To the reader: each result here is what a machine-learned model estimates the named functional would give, not a calculation or measurement. Some random noise has been added.

The value we adopt for the estimated r2SCAN dopant segregation energy (best interface site relative to the semiconductor interior, negative if the interface is preferred) of the Mg_Si substitutional defect in the interfacial region of Pt2Si (ThH2 type)/Si(111) (remark: an idealized interface) is about -1.8 eV.
The energy of segregation (dopant at the optimal interface site minus dopant in the semiconductor) for the B-on-Ge substitution where ZrSi2 meets Ge(110) (remark: an idealized interface), according to estimated r2SCAN, is about -0.51 eV.
The estimated r2SCAN segregation energy (negative when the best interface site is more stable than a site inside the semiconductor) for an interstitial Co atom where CoSi2 meets Ge(001) (remark: an idealized interface) is about -2.7 eV.
For a substitutional Bi atom in the interfacial region of Yb3Si5 (AlB2 type with ordered vacancies)/Ge(001) (remark: an idealized interface), estimated r2SCAN gives the dopant segregation energy (best interface site relative to the semiconductor interior, negative if the interface is preferred) as -1.55 eV.
The estimated r2SCAN interfacial segregation energy for the Hf interstitial at the interface of ScSi on Si(111) (remark: an idealized interface) is -1.8 eV.
Note that the estimated r2SCAN segregation energy per dopant atom for RhGe on Si(001) with a single F interstitial at the interface (remark: an idealized interface) is -2.18 eV.
Next is the Ga_Si substitutional defect where Lu meets SiGe(001) (remark: an idealized interface), where estimated r2SCAN puts the segregation energy (final minus initial energy as the dopant leaves the semiconductor interior for the best interface site) at -0.29 eV.
Result for Sb occupying one Si site at the interface between Pd (fcc) and SiGe(001) (remark: an idealized interface), estimated r2SCAN level, bulk-to-interface segregation energy: about -1.07 eV.
The estimated r2SCAN value of the segregation energy (energy change on moving the dopant from inside the semiconductor to its most stable interface site) for B at an interstitial site at the junction of amorphous TiZrO4 and Ge(001) (remark: an idealized interface; a learned potential made the glass) is -2.7 eV.
System: substitutional Al on the Ge site placed at the LaGa2-on-Ge(001) interface (remark: an idealized interface); functional: estimated r2SCAN; interface segregation energy (lowest-energy interface site minus semiconductor bulk site): -1.17 eV.
The estimated r2SCAN number for the interfacial dopant segregation energy of interstitial vanadium located at the Si(110)/PdGa boundary (remark: an idealized interface) is -1.4 eV.
For the NiGa (CsCl type)/Si(111) heterointerface hosting the Mg_Si substitutional defect (remark: an idealized interface), estimated r2SCAN gives the segregation energy (energy change on moving the dopant from inside the semiconductor to its most stable interface site) as -2.37 eV.
If estimated r2SCAN is used for an extra B atom between lattice sites at the LaOs2 (relaxed from COD 1537874)/Si(111) interface (remark: an idealized interface), the resulting interface segregation energy (referenced to the dopant inside the semiconductor, negative if the best interface site attracts it) is -4.1 eV.
At the estimated r2SCAN level, the segregation energy (final minus initial energy as the dopant leaves the semiconductor interior for the best interface site) for B substituting for Si in the interfacial region of W/Si(001) (remark: an idealized interface) is -0.6 eV.
Modelling a single Mn interstitial at the junction of Ir (fcc) and Si(001) (remark: an idealized interface) with estimated r2SCAN, one finds that the interface segregation energy (referenced to the dopant inside the semiconductor, negative if the best interface site attracts it) is -1.7 eV.
The segregation energy (best interface site versus semiconductor bulk, negative values favour pile-up) for substitutional In at the Si(001) face beneath a layer of Ta2Si (CuAl2 type) (remark: an idealized interface), according to estimated r2SCAN, is about -0.9 eV.
System: interstitial Ta placed at the amorphous Ti0.6Zn0.4O1.6-on-SiGe(001) interface (remark: an idealized interface; a learned potential made the glass); functional: estimated r2SCAN; dopant segregation energy (best interface site relative to the semiconductor interior, negative if the interface is preferred): -2.5 eV.
